Estimates from a network trained on simulations

## Ni2IrSi in No. 216
ML-r²SCAN results
reflectivity for light of wavelength 650 nm: 59 %

## La3TaZn2Pt8Rh2 in No. 12
ML-r²SCAN results
reflectivity for light of wavelength 650 nm: 58 %

## Mg12InO20 in No. 197
ML-r²SCAN results
reflectivity for light of wavelength 650 nm: 6 %

## Y3Mg2Pd3In in Amm2
ML-r²SCAN results
reflectivity for light of wavelength 650 nm: 58 %

## Ca5Ir4Au in No. 123
ML-r²SCAN results
reflectivity for light of wavelength 650 nm: 74 %

## Rh6TeZn in No. 12
ML-r²SCAN results
reflectivity for light of wavelength 650 nm: 69 %

## YNiPd in No. 12
ML-r²SCAN results
reflectivity for light of wavelength 650 nm: 57 %

## Rh3CuB in No. 12
ML-r²SCAN results
reflectivity for light of wavelength 650 nm: 69 %

## LaRh4Zn3 in No. 123
ML-r²SCAN results
reflectivity for light of wavelength 650 nm: 53 %

## CaBi2 in No. 140
ML-r²SCAN results
reflectivity for light of wavelength 650 nm: 65 %

## Ag3SnTeSCl2 in R-3m
ML-r²SCAN+rVV10 results
reflectivity for light of wavelength 650 nm: 20 %

## Na2Pt2Si in No. 71
ML-r²SCAN results
reflectivity for light of wavelength 650 nm: 54 %

## NbCo4Au in No. 129
ML-r²SCAN results
reflectivity for light of wavelength 650 nm: 60 %

## Gd4Bi2SeS in No. 74
ML-r²SCAN+rVV10 results
reflectivity for light of wavelength 650 nm: 33 %

## NpIn7CuPd6Pt3 in Fm-3m
ML-r²SCAN results
reflectivity for light of wavelength 650 nm: 63 %

## Ba5Mg4Au4 in I4/m
ML-r²SCAN results
reflectivity for light of wavelength 650 nm: 63 %